# Predictions of a model fitted to DFT

SnPd₅Tb (P4/mmm, No. 123) was studied in ML-r²SCAN, where its shear modulus equals 51 GPa.

tetragonal Cu<sub>2</sub>AlInSe<sub>4</sub> (No. 82) was studied in ML-r2SCAN+rVV10, where its shear modulus equals 26.1 GPa.

tetragonal Fr<sub>12</sub>Rb<sub>3</sub>Au<sub>10</sub>I<sub>5</sub> (No. 87) was studied in ML-r²SCAN, where its shear modulus equals 4.68 GPa.

orthorhombic Li<sub>2</sub>CaF<sub>4</sub> (No. 65) was studied in ML-r²SCAN, where its shear modulus equals 29.5 GPa.